# Output of a DFT surrogate (not simulated directly)

When Au alloyed with Zr (T = 700 K) is calculated with ML-r2SCAN meta-GGA, the Gibbs free energy of grain boundary segregation is -0.19 eV.